# A fitted model's guesses for known or invented materials

- Re(0001) bonded to diamond-type C(110): ML-r2SCAN+rVV10 with HSE06 band edges n-type Schottky barrier height 4.21 eV
- Rb2Se2 (P-62m), Cl on Se's site: ML-r2SCAN+rVV10 with HSE06 band edges (remark: further charges may be stable) (−1/0) CTL above the VBM 0.81 eV